Predictions of a model fitted to DFT for materials that may not exist

With ML-r2SCAN, we obtain for monoclinic Bi6TiO8(VO4)2 [C2] an ion-clamped dielectric constant of 5.31.

With ML-HSE06 + spin-orbit coupling, we obtain for InN/In0.125Al0.1875Ga0.6875N on GaN(10−10) (remark: this method failed a lab check) a conduction band offset ΔEc (positive if lower in the first layer) of 1.12 eV.

With ML-r2SCAN, we obtain for MoMn2 [Pmma] a shear modulus of 91 GPa.

With ML-r2SCAN+rVV10, we obtain for orthorhombic cesium erbium zinc telluride CsErZnTe3 [Cmcm] a compression modulus of 23.4 GPa.

Calculations on Na3Sb(0001) on LaSeF(0001) with ML-r2SCAN+rVV10 (remark: this method failed a lab check) yield a work of separation W_sep of 0.95 J/m².

With ML-r2SCAN, we obtain for orthorhombic sodium cadmium fluoride Na2CdF4 [Pbam] a CBM effective mass of 0.56 m_0.

Calculations on In0.125Ga0.875As0.1875Sb0.8125/In0.9375Al0.0625As0.8125Sb0.1875 on GaSb(001) with ML-HSE06 + spin-orbit coupling (remark: this method failed a lab check) yield a valence band offset ΔEv (positive if lower in the second layer) of 0.37 eV.

With ML-r2SCAN+U+rVV10, we obtain for triclinic rubidium iron oxide Rb4FeO3 [P-1] a mh* of 19.2 m_0.

With ML-r2SCAN, we obtain for monoclinic Mg3TeO6 (magnesium orthotellurate) [P21/c] a mh* of 5.1 m_0.

With ML-r2SCAN, we obtain for monoclinic thorium titanium oxide ThTiO4 [P2/c] an ion-clamped dielectric constant of 5.20.

With ML-r2SCAN+rVV10, we obtain for Ca18Bi6W3S16 [R3m] a predicted band gap of 0.10 eV.

With ML-r2SCAN+rVV10, we obtain for hexagonal strontium magnesium gold chloride SrMgAu2Cl10 [P-6] a CBM effective mass of 2.63 m_0.

Calculations on the (211) surface of RbY4BCl6 [Pm-3m] with ML-r2SCAN+rVV10 yield an E_surf of 0.55 J/m².

With ML-r2SCAN+rVV10, we obtain for a (311)-oriented surface of cubic BaS (barium sulfide) [Fm-3m] an E_vac − E_VBM of 4.22 eV.

Calculations on N on O's site in Ag2Mo2O7 [P-1] with ML-HSE06 (remark: further charges may be stable) yield a (+1/0) CTL above the VBM of 0.49 eV.

Calculations on the (0001) surface of TaRhGa [P63/mmc] with ML-r2SCAN yield an E_surf of 1.92 J/m².

Calculations on the (10-11) surface of MnN2 [P6/mmm] with ML-r2SCAN yield an adsorption energy E_ads of F at the r2SCAN level of -0.63 eV.

With ML-r2SCAN+rVV10 with HSE06 band edges, we obtain for Pnma SnS(100) on F-43m InSb(110) a valence band offset ΔEv (positive if lower in the substrate) of -0.27 eV.

With ML-r2SCAN+rVV10 on a learned potential's paths, we obtain for S migration by the vacancy mechanism in Co3Bi2S2 [I213] (path: the easiest) a migration barrier of 2.16 eV.

Calculations on a film of Ag(110) on Li2S(111) with ML-r2SCAN+rVV10 with HSE06 band edges (remark: this method failed a lab check) yield a Schottky barrier height for electrons of 1.86 eV.

With ML-r2SCAN, we obtain for tetragonal neodymium copper antimonide Nd4Cu3Sb8 [I-42m] a compression modulus of 70 GPa.

Calculations on Y6Mn2Mg [Immm] with ML-r2SCAN yield an E_f of 0.02 eV atom⁻¹.

With ML-HSE06, we obtain for monoclinic RbCrP2S7(111) surface [C2] (from the bulk band edges) an E_vac − E_VBM of 6.35 eV.

With ML-r2SCAN, we obtain for a NiB/3C-SiC(001) stack an interfacial energy of 1.17 J/m².